Task: estimate the ML-DFT (r2SCAN) result for As₂₇B₂₆Ga [C2] (at T = 300 K).
Answer: lattice contribution to thermal conductivity in the isotopically pure limit 143 W/mK

Task: estimate the ML-r2SCAN+rVV10 with HSE06 band edges result for R-3m YOF(0001) on Fddd Ag2SeO4(001).
Answer: valence band offset of YOF with respect to Ag₂SeO₄ -0.41 eV

Task: estimate the ML-r2SCAN+rVV10 with HSE06 band edges result for Pbcn W2C(010) on P212121 Ag2GeO3(010) (remark: this method failed a lab check).
Answer: E_c − E_F at the interface -0.02 eV

Q: What does ML-DFT (r2SCAN) give for Al₂O₆Ta [P321]?
A: The bulk modulus is 224 GPa.

Task: estimate the ML-r2SCAN+D4 result for Br₆Ca₃Cl₂Mg [C2/m].
Answer: bulk modulus 17.0 GPa

Q: What does ML-r2SCAN with HSE06 band edges give for a Sc-for-Na substitution in H₄MgNa₂ [I4/mmm] (remark: further charges may be stable)?
A: The transition level ε(0/-1) measured from the VBM is 4.51 eV.

Task: estimate the ML-DFT (r2SCAN) result for the (10-12) surface of GdLiO₂ [P6₃/mmc].
Answer: surface energy σ 0.97 J m-2

Q: What does ML-r2SCAN+rVV10 with HSE06 band edges give for rhombohedral LaAlO₃(0001) deposited on SiO₂(001) (P4₁2₁2)?
A: The valence band offset of LaAlO₃ with respect to SiO₂ is 1.49 eV.

Q: What does ML-DFT (r2SCAN) give for BaIn₂Sr₂ [P-62m]?
A: The predicted band gap E_g is 0.00 eV.

Task: estimate the ML-DFT (r2SCAN) result for CaAg6Ga6 [R3m].
Answer: predicted band gap E_g 0.00 eV

Task: estimate the ML-HSE06+SOC result for the Al₀.₀₆₂₅Ga₀.₉₃₇₅P/Zn₀.₄₃₇₅Mg₀.₅₆₂₅Se heterojunction, (001) orientation, at the in-plane lattice constant of InP (remark: this method failed a lab check).
Answer: conduction band offset of Zn₀.₄₃₇₅Mg₀.₅₆₂₅Se with respect to Al₀.₀₆₂₅Ga₀.₉₃₇₅P 0.42 eV

Task: estimate the ML model of a dielectric-dependent hybrid+SOC result for KNbO3/SrZr0.75Sn0.25O3 on SrZr0.75Sn0.25O3(001) (remark: this method failed a lab check).
Answer: conduction band offset of SrZr₀.₇₅Sn₀.₂₅O₃ with respect to KNbO₃ 2.82 eV

Task: estimate the ML-HSE06+SOC result for the Al₀.₃₁₂₅Ga₀.₆₈₇₅As/AlAs₀.₃₇₅Sb₀.₆₂₅ heterojunction, (110) orientation, at the in-plane lattice constant of GaAs (remark: this method failed a lab check).
Answer: valence band offset of Al₀.₃₁₂₅Ga₀.₆₈₇₅As with respect to AlAs₀.₃₇₅Sb₀.₆₂₅ -0.60 eV

Task: estimate the ML-DFT (r2SCAN) result for the Hf_Co–Co_Hf double antisite in Co₂HfS₉Sb₂Te [P-3] (charge: 0).
Answer: formation energy of a close antisite pair 1.09 eV

Task: estimate the ML model of a dielectric-dependent hybrid+SOC result for the Na₀.₅Ag₀.₅SbO₃/Sr₀.₅Ca₀.₅SnO₃ heterojunction, (001) orientation, at the in-plane lattice constant of Ba₀.₅Pb₀.₅Sn₀.₅Ti₀.₅O₃ (remark: this method failed a lab check).
Answer: conduction band offset of Sr₀.₅Ca₀.₅SnO₃ with respect to Na₀.₅Ag₀.₅SbO₃ 1.89 eV

Task: estimate the ML-r2SCAN+rVV10 result for GeC₃NH₄F₂ [P-1].
Answer: valence-band hole effective mass 2.50 mₑ

Task: estimate the ML-r2SCAN+rVV10 with HSE06 band edges result for an YB₆(111)/YPO₄(110) Schottky contact (remark: this method failed a lab check).
Answer: E_c − E_F at the interface 2.58 eV

Task: estimate the ML-r2SCAN+rVV10 result for AsCsS₂ [P2₁/c] (remark: without LO-TO splitting).
Answer: top zone-centre optical mode 422 cm-1

Q: What does ML-DFT (r2SCAN) give for the (10-2) surface of Ni₂O₈Ti₃ [C2/m] (from the bulk band edges)?
A: The ionization potential (IP) is 6.85 eV.

Q: What does ML-r2SCAN+D3 give for amorphous GaGeSiAsSe (atomic ratio Ga:Ge:Si:As:Se = 7:10:51:24:8) (remark: a learned potential made the glass)?
A: The predicted gap without tail states is 1.62 eV.

Q: What does ML-r2SCAN+rVV10 give for HfC(001) covered by Zr(0001) (remark: this method failed a lab check)?
A: The work of separation W_sep is 3.21 J m-2.

Task: estimate the ML-r2SCAN+rVV10 result for Rb4InTe8Pb4Au [Pnma].
Answer: conduction-band effective mass 0.42 mₑ

Q: What does ML-r2SCAN+rVV10 with HSE06 band edges give for I41/amd Sn(101) on Ia-3 Mg3P2(100) (remark: this method failed a lab check)?
A: The E_c − E_F at the interface is 0.66 eV.

Q: What does ML-DFT (r2SCAN) give for Ge₃O₂₀Ti₃Zr₄ [Pm]?
A: The bulk modulus is 181 GPa.

Q: What does ML-r2SCAN+U give for Co2PaUO8 [I-4m2]?
A: The valence-band hole effective mass is 2.64 mₑ.

Task: estimate the ML-r2SCAN+rVV10 result for a neutral S vacancy in CuMnS2 [P-1] (S-rich).
Answer: formation energy E_f 1.97 eV

Q: What does ML-r2SCAN+rVV10 with HSE06 band edges give for an YB₁₂(110)/MgPSe₃(0001) Schottky contact, fit 2 (remark: this method failed a lab check)?
A: The E_c − E_F at the interface is 1.43 eV.

Task: estimate the ML-r2SCAN+rVV10 result for ordered Hf₀.₇₅Zr₀.₂₅GeSe₃O [P3].
Answer: direction-averaged phonon thermal conductivity of the isotopically pure crystal at 300 K from the Boltzmann transport equation with r2SCAN 4.3 W/mK

Q: What does ML-r2SCAN+rVV10 give for amorphous Al81La10B9 oxynitride with 67% N (remark: a learned potential made the glass)?
A: The energy of formation is -1.94 eV atom⁻¹.

Q: What does ML-r2SCAN+rVV10 give for R-3m TlErS2(0001) on I-42d AgAlS2(101) (remark: this method failed a lab check)?
A: The work of separation W_sep is 0.33 J m-2.

Q: What does ML-r2SCAN+rVV10 with HSE06 band edges give for P63mc CdS(0001)A on Cmcm BaPdS2(110)?
A: The valence band offset of CdS with respect to BaPdS₂ is -0.74 eV.

Task: estimate the ML-DFT (r2SCAN) result for La₂Rh₃Ru [P6₃/mmc].
Answer: E_f -0.55 eV atom⁻¹